# Estimates from a network trained on simulations for possibly hypothetical materials (not simulated directly)

compound; symmetry; method; energy of formation [eV per atom]
K3Al3O4(OH)4·2H2O; Cmc21; ML-r2SCAN meta-GGA; -2.0